Machine-learning estimates, not calculations

I41/amd YSi2(103) on P-3m1 Ho2O2Se(0001)
functional: ML-r²SCAN+rVV10
remark: this method failed a lab check: work of separation
work of separation: 1.12 J/m²

barium magnesium tungstate (100) (Fm-3m) on a calcium stannate (010) (Pnma) substrate
functional: ML-r²SCAN+rVV10
work of separation: 2.69 J/m²

V3Sb(111) (Pm-3n) on a Nb4O5(201) (P42/nmc) substrate
functional: ML-r²SCAN+rVV10
work of separation: 2.77 J/m²

Fm-3m NiSi2(110) on I-4 ZnGa2Se4(100)
functional: ML-r²SCAN+rVV10
remark: this method failed a lab check: work of separation
work of separation: 0.39 J/m²

Fm-3m Ag(100) on C2/m TiO(201)
functional: ML-r²SCAN+rVV10
work of separation: 1.69 J/m²

PtAl(100) (P213) on a potassium fluoride (100) (Fm-3m) substrate
functional: ML-r²SCAN+rVV10
remark: this method failed a lab check: work of separation
work of separation: 0.56 J/m²

Pt3Sn(111) on PtSi(011) (MnP structure)
functional: ML-r²SCAN+rVV10
remark: this method has passed no lab check, and failed one on pairs that react
work of separation: 2.95 J/m²

tantalum ditelluride (20-1) (C2/m) on an yttrium dihydride (111) (Fm-3m) substrate
functional: ML-r²SCAN+rVV10
work of separation: 1.35 J/m²

SrSn(111) (Cmcm) on a sodium iodide (100) (Fm-3m) substrate
functional: ML-r²SCAN+rVV10
remark: this method failed a lab check: work of separation
work of separation: 0.3 J/m²

Fm-3m Cu(110) on P6222 TaGe2(10-11)
functional: ML-r²SCAN+rVV10
work of separation: 2.93 J/m²

zirconium dodecaboride (110) (Fm-3m) on a lithium peroxide (11-20) (P63/mmc) substrate
functional: ML-r²SCAN+rVV10
remark: this method failed a lab check: work of separation
work of separation: 4.29 J/m²

vanadium monoboride (010) (Cmcm) on a LaOS(110) (Cmce) substrate
functional: ML-r²SCAN+rVV10
remark: this method failed a lab check: work of separation
work of separation: 2.5 J/m²